Br₆InLi₃Rb₂ (space group C2/m) by ML-r2SCAN+rVV10 shifted to the HSE06 gap → onset of direct absorption at 10 per μm 4.3 eV
Co₂LiTa (space group Fm-3m) by ML-DFT (r2SCAN) → lowest plasmon 16 eV
Zn2Mn(AsO4)2 (space group P21/c) by ML-r2SCAN+U → mean field temperature 8 K
La2NiIrB2N2 (space group P-4m2) by ML-DFT (r2SCAN) → highest plasma frequency 4.5 eV
SrV2F12 (space group C2) by ML-hybrid DFT (HSE06) → electronic polarisability 15 Å³ per formula unit
B₁₀Ca₂O₁₇ (space group P-1) by ML-r2SCAN with spin–orbit coupling → r2SCAN gap with the coupling 6.4 eV
BeK₂Po₂ (space group Ibam) by ML-r2SCAN+rVV10 → volume 34 Å³ per atom
P₅SbSn₄ (space group I4/mmm) by ML-DFT (r2SCAN) → permittivity at 633 nm (ε2) 43
C₁₀H₂₀AgI₂O₄ (space group P1) by ML-r2SCAN+rVV10 shifted to the HSE06 gap → predicted onset above band gap 0.11 eV
Ag₂CdS₄Si (space group Pc), Li_Cd by ML-r2SCAN with HSE06 band edges (remark: further charges may be stable) → transition level below conduction band (0/-1) 2.3 eV
NiCr2O7 (space group R-3) by ML-r2SCAN+U shifted to the HSE06 gap → refractive index at long wavelengths 2.2
Au₄In₂La (space group I4/mmm) by ML-DFT (r2SCAN) → hydrostatic bulk modulus 102 GPa
Au₄BiPd₅Pt₅Zn (space group I4/mmm) by ML-DFT (r2SCAN) → Debye temperature 207 K
MnHfZrAl (space group P-6m2) by ML-DFT (r2SCAN) → reflectance (550 nm) 51 %
AgBiPd₃ (space group Cm) by ML-DFT (r2SCAN) → plasmonic quality −ε1/ε2 at 633 nm 0.3
Cu₂NiO₆Te (space group Ibca) by ML-r2SCAN+U → lead of parallel spins over the best other order -12 meV per magnetic atom